Approximate values from a learned model for materials that may not exist

Task: estimate the ML-r2SCAN result for CaRh3As [P4/nmm].
Answer: ε″ (interband, 0.5 eV) 47

Q: What does ML-r2SCAN give for Co<sub>2</sub>Si<sub>4</sub>SrY [P-6m2, #187]?
A: The ε″ (interband, 0.5 eV) is 35.9.

Task: estimate the ML-r2SCAN result for GaHf<sub>3</sub>Mg<sub>2</sub> [R3, #146].
Answer: ε″ (interband, 0.5 eV) 57

Task: estimate the ML-r2SCAN result for Si<sub>6</sub>Th<sub>4</sub>Y<sub>3</sub> [P-3m1, #164].
Answer: ε″ (interband, 0.5 eV) 46

Task: estimate the ML-r2SCAN result for Au<sub>3</sub>Sr<sub>5</sub> [I4/mcm, #140].
Answer: ε″ (interband, 0.5 eV) 61

Q: What does ML-r2SCAN give for Ga<sub>3</sub>N<sub>2</sub>Sr<sub>7</sub> [Cmmm, #65]?
A: The ε″ (interband, 0.5 eV) is 15.8.

Task: estimate the ML-r2SCAN result for B<sub>2</sub>Co<sub>6</sub>In [Immm, #71].
Answer: ε″ (interband, 0.5 eV) 82

Task: estimate the ML-r2SCAN result for HfMoRhRu [Pmmm, #47].
Answer: ε″ (interband, 0.5 eV) 53